Estimated by a model fitted to DFT

With ML-predicted r2SCAN+rVV10, we obtain for hexagonal LaSeF(0001)/rhombohedral BaGeF$_6$(11$\bar{2}$0) a work of separation W$_{sep}$ of 0.7 J m⁻².
With ML-predicted r2SCAN+rVV10, we obtain for tetragonal MnGa(001)/hexagonal TiB$_2$(0001) a work of separation W$_{sep}$ of 5.7 J m⁻².
Calculations on P63/mmc Ru(0001) on P6322 Ni3N(10-11) with ML-predicted r2SCAN+rVV10 yield a work of separation W$_{sep}$ of 4.3 J m⁻².
With ML-predicted r2SCAN+rVV10, we obtain for fcc Cu(100)/rhombohedral ZnTiO$_3$(0001) (remark: this method failed a lab check: work of separation) a work of separation W$_{sep}$ of 1.3 J m⁻².